Surrogate-model predictions

Calculations on ZrSi (001) (Cmcm) with a W5Si3 (101) (I4/mcm) overlayer with estimated r2SCAN+rVV10 yield a W_sep of 4.36 J/m².